Surrogate-model predictions

We ran ML-estimated HSE06 on Cu on Be's site next to interstitial Co in wurtzite BeO (space group P63mc) and found that its binding energy for (Cu_Be-Co_i)^{0} from Cu_Be^{-1} + Co_i^{+1} (> 0 is attractive) is 1.5 eV. When a magnesium–copper defect pair (Mg_Ca–Cu_i) in cubic calcium difluoride is calculated with estimated HSE06, the binding energy for EF at the CBM (> 0 is attractive) is 0.39 eV. When Mo on Hf's site next to Ti on Hf's site in monoclinic HfO2 (space group P21/c) is calculated with surrogate HSE06, the binding energy for neutral defects (> 0 is attractive) is 0.04 eV. We ran estimated HSE06 on Ga on Ti's site next to In on Ti's site in anatase TiO2 (space group I41/amd) and found that its binding energy for (Ga_Ti-In_Ti)^{0} from Ga_Ti^{0} + In_Ti^{0} (> 0 is attractive) is 0.58 eV. We ran surrogate HSE06 on S on Si's site next to Ta on C's site in 4H-SiC (space group P63mc) and found that its binding energy for (S_Si-Ta_C)^{-1} from S_Si^{0} + Ta_C^{-1} (> 0 is attractive) is 2.05 eV. When a scandium–nickel defect pair (Sc_Zr–Ni_i) in baddeleyite (zirconium(IV) oxide) is calculated with ML-predicted HSE06, the binding energy for neutral defects (> 0 is attractive) is 3.17 eV. When a fluorine–hydrogen defect pair (F_i–H_i) in diamond (carbon) is calculated with surrogate HSE06, the binding energy for neutral defects (> 0 is attractive) is 4.17 eV. When an aluminum–zinc defect pair (AlSi–ZnSi) in c-elemental silicon is calculated with surrogate HSE06, the binding energy for EF at the CBM (> 0 is attractive) is -0.46 eV. We ran ML-estimated HSE06 on a manganese–silicon defect pair (MnSc–SiSc) in cubic scandium sesquioxide (space group Ia-3) and found that its binding energy for (Mn_Sc-Si_Sc)^{-1} from Mn_Sc^{-2} + Si_Sc^{+1} (> 0 is attractive) is 0.89 eV. When a strontium–vacancy defect pair (SrZn–VIn) in indium gallium zinc oxide (space group P2/m) (ordered alloy) is calculated with surrogate HSE06, the binding energy for neutral defects (> 0 is attractive) is 0.79 eV. We ran ML-estimated HSE06 on a phosphorus–tungsten defect pair (PIn–WIn) in c-diindium trioxide and found that its binding energy for EF at the CBM (> 0 is attractive) is 0.88 eV. We ran ML-estimated HSE06 on C on O's site next to C on O's site in wurtzite ZnO (space group P63mc) and found that its binding energy for neutral defects (> 0 is attractive) is 1.61 eV. We ran surrogate HSE06 on a vacancy–potassium defect pair (Va_Ge–K_i) in tetragonal germanium(IV) oxide and found that its binding energy for (Va_Ge-K_i)^{-3} from Va_Ge^{-4} + K_i^{+1} (> 0 is attractive) is 3.42 eV. When Zn on Al's site next to a vacancy of Al in θ-Al2O3 (space group C2/m) is calculated with estimated HSE06, the binding energy for neutral defects (> 0 is attractive) is 0.45 eV. We ran ML-predicted HSE06 on a chlorine–lanthanum defect pair (ClS–LaMo) in molybdenite (moly disulfide) (space group P63/mmc) and found that its binding energy for (Cl_S-La_Mo)^{-1} from Cl_S^{0} + La_Mo^{-1} (> 0 is attractive) is 0.44 eV. We ran estimated HSE06 on an arsenic–sulfur defect pair (AsO–SO) in monoclinic gallium sesquioxide and found that its binding energy for neutral defects (> 0 is attractive) is 0.39 eV.